Output of a DFT surrogate for materials that may not exist.

ML-DFT-r2SCAN run on cubic Sc₂Cu₆P (Fm3̄m, No. 225) finished: Drude plasma energy ħΩ_p = 4.27 eV
ML-r2SCAN+rVV10 run on HfSe₂ monolayer/Nb(110) finished: rigid work of separation = 1.80 J/m^2
ML-DFT-r2SCAN run on tetragonal V₃Ir₂Pt (P4/mmm, No. 123), neutral point defect v_Ir, iridium chemical potential at its upper limit finished: E_form = 3.06 eV
ML-DFT-r2SCAN run on orthorhombic Ti₂PbSi₃ (010) surface (Pmmn, No. 59) finished: surface energy σ = 0.49 J/m^2
ML-DFT-r2SCAN run on YSb deposited on GaN(101̄0) finished: specific interface energy γ_i = 0.85 J/m^2
ML-r2SCAN+rVV10 with HSE06 band edges run on Ni(111) in contact with Mg-terminated KMgF₃(001) finished: electron injection barrier = 4.71 eV
ML-r2SCAN+rVV10 run on RbLiZnPo2 (I-4m2) finished: CBM effective mass = 0.118 mₑ
ML-r2SCAN and r2SCAN+rVV10 run on rhombohedral SrFr₂P₂ (R3̄m, No. 166) finished: ion-clamped dielectric constant = 6.40